Estimated by a model fitted to DFT

ML-r2SCAN+rVV10 run on orthorhombic Cu2SnTe3(010)/orthorhombic Pt2Ge3(100) stack finished: work of interfacial separation = 1.51 J m-2
ML-r2SCAN+rVV10 run on monoclinic Ta2O5(100)/cubic Rb2Se(111) stack finished: work of interfacial separation = 0.33 J m-2
ML-r2SCAN+rVV10 run on hexagonal MoC(10-10)/tetragonal Zr2Ni(101) stack finished: work of interfacial separation = 4.69 J m-2
ML-r2SCAN+rVV10 run on hexagonal WC(11-20)/tetragonal NbAs(001) stack finished: work of interfacial separation = 4.77 J m-2
ML-r2SCAN+rVV10 run on P63/mmc Mg(0001) on Pna21 ZnGeN2(100) (remark: this method failed a lab check: work of separation) finished: work of interfacial separation = 2.09 J m-2
ML-r2SCAN+rVV10 run on hexagonal YB2(10-10)/trigonal BaSb2O6(10-11) stack (remark: this method failed a lab check: work of separation) finished: work of interfacial separation = 3.12 J m-2
ML-r2SCAN+rVV10 run on trigonal Ta2C(0001)/hexagonal GaN(0001)A stack (remark: this method failed a lab check: work of separation) finished: work of interfacial separation = 4.75 J m-2
ML-r2SCAN+rVV10 run on Fm-3m Cu(100) on C2/c CaAl4O7(110) (remark: this method failed a lab check: work of separation) finished: work of interfacial separation = 1.43 J m-2
ML-r2SCAN+rVV10 run on orthorhombic PbZrO3(001)/fluorite ThO2(110) stack finished: work of interfacial separation = 1.54 J m-2
ML-r2SCAN+rVV10 run on bcc Nb(110)/monoclinic LaVO4(001) stack (remark: this method failed a lab check: work of separation) finished: work of interfacial separation = 2.18 J m-2
ML-r2SCAN+rVV10 run on Cu(001) on Sc-ended ScB2(11−21) (aluminium diboride structure) (remark: this method has passed no lab check, and failed one on pairs that react) finished: work of separation (WoS) = 2.98 J m-2
ML-r2SCAN+rVV10 run on monoclinic CuAl(11-2)/hexagonal WN(10-10) stack finished: work of interfacial separation = 1.69 J m-2
ML-r2SCAN+rVV10 run on Fm-3m Al(100) on I-42d ZnSnAs2(110) (remark: this method failed a lab check: work of separation) finished: work of interfacial separation = 1.13 J m-2
ML-r2SCAN+rVV10 run on Pm-3n Nb3Au(100) on P4/nmm WO3(001) (remark: this method failed a lab check: work of separation) finished: work of interfacial separation = 3 J m-2
ML-r2SCAN+rVV10 run on orthorhombic LaRh(010)/tetragonal TiSb2(101) stack finished: work of interfacial separation = 1.64 J m-2
ML-r2SCAN+rVV10 run on tetragonal FePt(001)/α-Pt2Si(100) stack finished: work of interfacial separation = 3.88 J m-2
ML-r2SCAN+rVV10 run on L12 HfIr3(110)/cubic YB12(100) stack finished: work of interfacial separation = 4.81 J m-2
ML-r2SCAN+rVV10 run on tetragonal Mo3B2(110)/cubic FeSi(110) stack (remark: this method failed a lab check: work of separation) finished: work of interfacial separation = 5.03 J m-2
ML-r2SCAN+rVV10 run on hexagonal NiAs(10-10)/hexagonal Co(10-11) stack finished: work of interfacial separation = 2.64 J m-2
ML-r2SCAN+rVV10 run on body-centered tetragonal In(001)/cubic TiC(100) stack finished: work of interfacial separation = 1.6 J m-2
ML-r2SCAN+rVV10 run on cubic LaB6(111)/orthorhombic SrCO3(001) stack (remark: this method failed a lab check: work of separation) finished: work of interfacial separation = 0.85 J m-2
ML-r2SCAN+rVV10 run on bcc Ta(100)/orthorhombic HfSi2(010) stack finished: work of interfacial separation = 4.46 J m-2
ML-r2SCAN+rVV10 run on cubic BaF2(111)/hexagonal CaP(10-10) stack finished: work of interfacial separation = 1.03 J m-2
ML-r2SCAN+rVV10 run on tetragonal K2PtCl4(001)/monoclinic TiS3(001) stack finished: work of interfacial separation = 0.19 J m-2